Formula & Space group & Case & Functional & Remark & Result \\
\hline
PuNi3-type YNi$_{3}$ & - & - & ML-r2SCAN meta-GGA & without LO-TO splitting & highest Γ-point phonon frequency 294 1/cm \\
CeCrF6 & Fm-3m & - & ML-r²SCAN+U & - & effective mass of electrons 4 m_e \\
AgPbAlS3 & Cm & (11-1) surface, from the bulk band edges & ML-r2SCAN meta-GGA & - & ionization potential (IP) 5.6 eV \\
Ba2ScTaO6 & Fm-3m & (110) surface, from the bulk band edges & ML-r2SCAN meta-GGA & - & ionization potential (IP) 6.3 eV \\
Zn$_{4}$TeS$_{3}$ & R3m & Ag replacing Zn & ML-r²SCAN+rVV10 with HSE06 band edges & further charges may be stable & E(0/-) - E$_{VBM}$ 0.1 eV \\
Zr3AsSi & Cmmm & - & ML-r²SCAN+rVV10 & - & compression modulus 141 GPa \\
KLiThTe3 & Cmcm & - & ML-r2SCAN meta-GGA & - & estimated energy band gap 2.0 eV \\
NiInCr$_{4}$S$_{8}$ & F$\bar{4}$3m & - & ML-r2SCAN meta-GGA & - & compression modulus 90 GPa \\